Estimated by a model fitted to DFT

GeO2, -1 state of H(i), α-quartz by ML-predicted HSE06 -> migration barrier 0.56 eV